Output of a DFT surrogate for real and hypothetical materials (not calculations).

When monoclinic Hf4Sc2Mn5Ir10Pt3 (space group Pm) is calculated with ML-r2SCAN meta-GGA, the R at λ = 450 nm is 52.3 %. We ran ML-r2SCAN meta-GGA on tetragonal barium nickel aluminum germanide Ba2Ni3AlGe4 (space group P-4m2) and found that its R at λ = 450 nm is 37.6 %.